{"formula": "Y4Zr2Sc2Ag2W", "sg": "No. 123", "xc": "ML-r2SCAN meta-GGA", "absorptive part of the interband relative permittivity at 3 eV": 12}